A fitted model's guesses (not first-principles results):

When CoIrSi (cobalt iridium silicide) (space group P-1) is calculated with ML-r2SCAN, the ratio of absorption cross-section to particle volume for a small sphere suspended in water at wavelengths of 700 to 1350 nm is 4.54 μm²/μm³. We ran ML-r2SCAN on Sr2AsPtN (space group P4/mmm) and found that its imaginary part of the dielectric constant at a wavelength of 633 nm is 4.6.